monoclinic Mo₈Al₁₆Mg₃Pr (space group No. 5) was studied in ML-r2SCAN, where its lowest volume plasmon energy Ep equals 18.0 eV.

Within ML-r2SCAN, orthorhombic Ir₃Cu₃Ga₃Nb (space group No. 44) is found to have a lowest volume plasmon energy Ep of 18.5 eV.

Within ML-r2SCAN, BaCu2Ga (space group P63/mmc) is found to have a lowest volume plasmon energy Ep of 9.5 eV.

Within ML-r2SCAN, orthorhombic Pd₁₃Cr₃ (space group No. 38) is found to have a lowest volume plasmon energy Ep of 8.3 eV.